Estimates, from a fitted model

# ML-estimated shear modulus μ [GPa]; ML-estimated volume per atom [Å³]; ML-estimated Debye temperature [K]
BGePt 57, 13.03, 289
Mg2ZnH6C3 21.6, 10.10, 464
LiSb 14.7, 22.5, 217
ZnSO3 26.2, 12.98, 363
NiBe4Si 102, 9.12, 814
Al2(FeGe)3 77, 13.76, 459
Y2N 49.8, 20.4, 373
MoTaV 68, 15.86, 326
Cd2C 44.3, 16.28, 291
TeS 12.4, 27.7, 166
K3YW3O12 22.7, 16.82, 280
Sc0.3Yb0.7 12.4, 35.8, 141
GdTi2B2 82, 14.64, 461
LuTaB4 221, 10.02, 669
CsMgF3 26.6, 16.58, 324
Be2.2Sr0.8Sb2 31.2, 21.9, 298
Ti2AlC0.53N0.47 122, 13.42, 734